Approximate values: calculated results with some random noise added.

In this work, the vacancy formation energy for diffusion of Mo-site Ti via Mo vacancies in Mo at the approximate r2SCAN meta-GGA level is 3.38 eV.
For C substituting for Si neighboring K at an interstitial site in alpha-quartz SiO2 (P3221) (remark: the host may rearrange around C_Si–K_i(-1); the host may rearrange around K_i(-1)), approximate r2SCAN meta-GGA gives the E_bind (isolated defects minus complex) for (C_Si-K_i)^{-1} from C_Si^{0} + K_i^{-1} as 2.4 eV.
The approximate PBE0 functional places the E_bind (isolated defects minus complex) for (La_Hf-Va_O)^{-1} from La_Hf^{-1} + Va_O^{0} for La substituting for Hf neighboring a vacant O site in monoclinic HfZrO4 (Pc, long-range-ordered alloy) at about 0.39 eV.
Q: What is the approximate r2SCAN (VASP, on a learned potential's structure, cutoff ev: 450, grain ang: 13.5, mesh ang: 32, relaxed ang: 9) E_seg per defect for a Σ5(210) grain boundary in Cu with C at interstitial site 3 (2-fold supercell)? A: -0.71 eV.
[approximate r2SCAN (VASP, relaxed)] The n-SBH change for silicon contacted by amorphous Y0.33Si0.67 (sample 4) with As in place of Si at site 3 of plane 3 (4 neighboring Si atoms) is -0.6 eV.
In approximate HSE06 hybrid DFT, the E_bind (isolated defects minus complex) for (K_Sn-N_O)^{-2} from K_Sn^{-1} + N_O^{-1} associated with K substituting for Sn neighboring N substituting for O in tetragonal SnO is -1.11 eV.
Density functional theory with approximate r2SCAN meta-GGA puts the free energy of solute segregation to grain boundaries for tungsten containing dissolved gold at 450 kelvin at about -2.03 eV.
We consider Br as an interstitial at the interface of Ge on Si(110) (1.59×10¹⁴ per cm²) (remark: another sort of site lies lower), for which the approximate HSE06 hybrid DFT interfacial segregation energy (Ge bulk reference) is about -0.03 eV.
When C substituting for N neighboring a vacant O site in orthorhombic Si2N2O (Cmc21) is treated with approximate HSE06 hybrid DFT, the E_bind (isolated defects minus complex) for (C_N-Va_O)^{-1} from C_N^{-1} + Va_O^{0} is about -0.2 eV.
Approximate r2SCAN meta-GGA Qd for diffusion of Nb-site In via Nb vacancies in Nb: 3.07 eV.
Going by approximate r2SCAN+rVV10 with HSE06 band edges, the hole barrier from the film into the substrate for Ba2OTe (001) [P4/nmm] on Sc2S3 (001) [Fddd] should be about 0.69 eV.
Turning to N substituting for O neighboring a vacant O site in MgO, the approximate HSE06 hybrid DFT E_bind (isolated defects minus complex) for neutral pair from neutral constituents amounts to about 1.89 eV.
Next is Mo Σ3(111) with S_i at each of GB sites 1 and 3, where approximate r2SCAN (VASP, on a learned potential's structure, cutoff ev: 450, mesh ang: 32, semicore: True) puts the E_seg per defect at -1.8 eV.
